Estimates, from a fitted model

Columns: ML-estimated atomic volume [Å³]; ML-estimated thermal conductivity [W/m·K]; ML-estimated melting point [K]
SrNaBi: 33 1.49 1244
CaZrNa2F8: 13.0 2.13 1054
Rb2Ge2Pb2O7: 18.6 1.30 1138
Br8Cu3Rb3: 29 0.60 702
Ca4Ru7As6: 17.7 14.8 1666
Mn2NbO(BrO4)2: 15.1 2.18 1059
NbAgSe2: 20 2.80 1422
orthorhombic LaTbO3 (Pnma, orthorhombic): 15.3 2.17 2536
YCo2.25Pd0.75B2: 11.7 29.5 1824
CuC3BrNO3: 16.7 2.55 585
B3Ni7: 8.9 36.8 1376
K5SmS2O8: 17.4 0.99 1212
YErS3: 23 1.59 1778
Mg2SrP2O8: 13.0 1.92 1642
LiGdSe2: 24 1.81 1646
Co5Gd8Zn4O21: 12.1 2.52 1878
H5C6SeW: 11.8 3.25 639
Cs3AgP4S8: 29 0.66 751
K5V21S23: 18.2 2.64 1718
Fe0.96Co0.04Pd2: 14.1 60 1557
As3NaO9Sr: 13.8 1.95 1213
K2Co3O6: 14.0 4.53 1262
Sr3CeRu2O9: 13.5 2.01 1875
EuY3(BS3)4: 19.8 1.92 1379